formula, symmetry, theory, intrinsic resistivity at 300 K [μΩ·cm]
tetragonal intermetallic HfCu3, I4/mmm, ML-r²SCAN, 17.4
tetragonal Ca2 La1 Rh2 Sr4 Zn3, P4mm, ML-GGA-PBEsol, 38.8